Task: estimate the ML-HSE06 + SOC result for Al0.25Ga0.75N/In0.375Ga0.625N on GaN(0001) (remark: this method failed a lab check).
Answer: valence-band offset (first layer minus the second layer) -0.58 eV

Task: estimate the ML-r²SCAN result for the (103) surface of tetragonal Cs8Au5I (No. 82).
Answer: surface energy γ 0.14 J m-2

Q: What does ML-r²SCAN give for the (10-14) surface of rhombohedral SnBi2Se (No. 166)?
A: The E_vac − EF is 4.01 eV.

Task: estimate the ML-HSE06 + SOC result for the GaP/AlAsP (P fraction 0.6875) heterojunction on GaAs0.75P0.25(001) (remark: this method failed a lab check).
Answer: valence-band offset (first layer minus the second layer) 0.50 eV

Task: estimate the ML-r²SCAN+rVV10 result for 39.3ZrO2·36HfO2·12.4La2O3·12.4MgO glass (remark: a learned potential made the glass).
Answer: Young's modulus 122 GPa

Task: estimate the ML-r²SCAN result for the (111) surface of Ti4Cu3Au (P4mm).
Answer: E_vac − EF 3.92 eV

Task: estimate the ML-r²SCAN+rVV10 with HSE06 band edges result for single-layer ZrS2 in contact with Pd (111) (remark: this method failed a lab check).
Answer: Schottky barrier to the conduction band 0.62 eV

Task: estimate the ML-HSE06 + SOC result for the AlGaP (Al fraction 0.125)/GaAs heterojunction on Al0.8125Ga0.1875P(001) (remark: this method failed a lab check).
Answer: conduction-band offset (second layer minus the first layer) 0.01 eV

Q: What does ML-r²SCAN+rVV10 give for Ge64Te13Se23 glass (remark: a learned potential made the glass)?
A: The density ρ is 5.12 g/cm³.

Q: What does ML-PBEsol give for triclinic K2CaAlBO5 (No. 2)?
A: The predicted band gap Eg is 3.73 eV.

Task: estimate the ML-r²SCAN result for monoclinic Sc2NiGeSi (No. 12).
Answer: ΔEf -0.88 eV/atom

Q: What does ML-r²SCAN give for rhombohedral Ca3Y5S8 (No. 166)?
A: The bulk modulus is 84 GPa.

Task: estimate the ML-r²SCAN+rVV10 result for VCu3P2 (R-3).
Answer: ΔEf -0.28 eV/atom

Task: estimate the ML model of a dielectric-dependent hybrid + SOC result for the β-Al0.75In0.5Ga0.75O3/β-Al0.75In0.25GaO3 heterojunction on β-Ga2O3(010) (remark: this method failed a lab check).
Answer: valence-band offset (first layer minus the second layer) 0.03 eV

Q: What does ML-r²SCAN give for YGa2 on CdS(0001)?
A: The interfacial energy is -0.98 J m-2.

Q: What does ML-r²SCAN give for AlSb (110) contacted by Ti3Rh5?
A: The interfacial energy is 0.36 J m-2.

Q: What does ML-r²SCAN give for an isolated Zn impurity in cubic Ag (No. 225)?
A: The solution energy relative to the elemental solute is -0.06 eV.

Task: estimate the ML-r²SCAN on a learned potential's paths result for diffusion of interstitial F in cubic RbHgF3 (No. 221) (ion charge: -1, path: the easiest).
Answer: diffusion energy barrier 0.13 eV

Q: What does an ML model of a dielectric-dependent hybrid + SOC give for the β-Al0.75In0.5Ga0.75O3/β-(Al0.75In0.25)2O3 heterojunction on β-Al0.75Ga1.25O3(010) (remark: this method failed a lab check)?
A: The valence-band offset (first layer minus the second layer) is 0.31 eV.

Q: What does ML-r²SCAN give for neutral V_N in tetragonal Zr2MoC2N (No. 131) (N-rich)?
A: The formation enthalpy is 2.11 eV.

Task: estimate the ML-r²SCAN result for rhombohedral Hf3SiCo4 (No. 166).
Answer: plasma frequency ωp 2.92 eV

Task: estimate the ML-r²SCAN result for monoclinic PbTiO4 (No. 15).
Answer: isotopically pure average lattice thermal conductivity at 300 K (r2SCAN, BTE) 4.3 W/m-K

Task: estimate the ML-r²SCAN result for the (10-17) surface of Ba2NbAsS6 (R3).
Answer: surface energy γ 0.29 J m-2

Q: What does ML-r²SCAN+rVV10 give for Fm-3m CdF2(110) on F-43m AlP(100), fit 4 (remark: this method failed a lab check)?
A: The work of separation W_sep is 2.07 J m-2.

Q: What does ML-r²SCAN+rVV10 give for F-43m ZnTe(100) on Cmcm ZrSi2(010) (remark: this method failed a lab check)?
A: The work of separation W_sep is 1.68 J m-2.

Task: estimate the ML-RPBE result for the (0001) surface of trigonal ScGa3Mn2 (No. 164).
Answer: CO adsorption energy (RPBE) -1.14 eV

Q: What does ML-r²SCAN+rVV10 give for the (01-12) surface of rhombohedral SrAg3Se3 (No. 148)?
A: The E_vac − EF is 5.21 eV.

Q: What does ML-r²SCAN+rVV10 give for the CuPd (110)/δ-MoN-structured MoN (10−11) interface (remark: this method failed a lab check)?
A: The work of separation W_sep is 3.16 J m-2.

Q: What does ML-r²SCAN+rVV10 give for the Ca3VN3 (001) (Cmcm)/AlInAs2 (112) (P-4m2) [zincblende (110)] interface (remark: this method failed a lab check)?
A: The work of separation W_sep is 1.36 J m-2.

Q: What does ML-r²SCAN with HSE06 band edges give for Se_P in orthorhombic ZnAlPSe (No. 31) (remark: further charges may be stable)?
A: The ε(1+/0) − Ev is 2.79 eV.

Q: What does ML-r²SCAN give for monoclinic Li18Ta17ReO36 (No. 8)?
A: The me* is 3.8 m0.

Task: estimate the ML-r²SCAN result for monoclinic ordered Cs0.5K0.5HF2 (No. 15).
Answer: electronic dielectric permittivity εel (r2SCAN meta-GGA) 1.94